Surrogate-model predictions

We ran ML-estimated r2SCAN+rVV10 on cubic TaC (100) deposited on orthorhombic GeF2 (100) (remark: this method failed a lab check: work of separation) and found that its interfacial work of separation is 0.87 J m-2.
When L12 NbIr3 (110) deposited on α-Ta (110) is calculated with ML-estimated r2SCAN+rVV10, the interfacial work of separation is 6.06 J m-2.
When bcc Mo (100) deposited on tetragonal MoSi2 (101) is calculated with ML-estimated r2SCAN+rVV10, the interfacial work of separation is 4.53 J m-2.
When rhombohedral RbLaS2 (10-14) deposited on cubic BN (110) is calculated with ML-estimated r2SCAN+rVV10, the interfacial work of separation is 0.39 J m-2.
When cubic CdS (100) deposited on orthorhombic Li2PdO2 (001) is calculated with ML-estimated r2SCAN+rVV10, the interfacial work of separation is 0.65 J m-2.
When P63/mmc Ti3AlC2(0001) on R-3m Sr3P2O8(0001) is calculated with ML-estimated r2SCAN+rVV10 (remark: this method failed a lab check: work of separation), the interfacial work of separation is 0.67 J m-2.
We ran ML-estimated r2SCAN+rVV10 on trigonal Ni2In3 (10-10) deposited on orthorhombic Cu3Sn (001) and found that its interfacial work of separation is 2.7 J m-2.
When cubic Ta3Al2C (100) deposited on orthorhombic MoP2 (010) is calculated with ML-estimated r2SCAN+rVV10, the interfacial work of separation is 3.01 J m-2.
We ran ML-estimated r2SCAN+rVV10 on R-3m La2GeI2(0001) on F-43m GaP(110) and found that its interfacial work of separation is 0.2 J m-2.
When cubic ScPd3 (100) deposited on ferroelectric orthorhombic HfO2 (100) is calculated with ML-estimated r2SCAN+rVV10 (remark: this method failed a lab check: work of separation), the interfacial work of separation is 1.79 J m-2.
When tetragonal NbTe4 (110) deposited on cubic Tl2PtCl6 (110) is calculated with ML-estimated r2SCAN+rVV10 (remark: this method failed a lab check: work of separation), the interfacial work of separation is 0.44 J m-2.
We ran ML-estimated r2SCAN+rVV10 on cubic ErSb (100) deposited on cubic ScPd3 (100) and found that its interfacial work of separation is 2.41 J m-2.